Estimates, from a fitted model

Columns: ML-estimated band gap [electronvolts]; ML-estimated Debye temperature [K]; ML-estimated enthalpy of formation [eV atom⁻¹]; ML-estimated highest phonon frequency [cm⁻¹]; ML-estimated bulk modulus [gigapascals]
EuP2B | 0.88 320 -0.8 739 69
Ba4Pd3F14 | 3.37 230 -3.1 496 52
Al0.69In0.31P | 2.38 420 -0.62 445 81
NaCa3O4 | 6.16 600 -2.9 418 102
Ta2PbO6 | 3.33 360 -2.7 906 152
Li0.86Ag0.14GaSe2 (I-42d) | 2.68 240 -1.0 369 42.4
Cu6Si0.2Ge0.8WS8 | 1.78 280 -0.47 502 70
Zn0.71Ca0.29O | 3.72 390 -2.2 600 109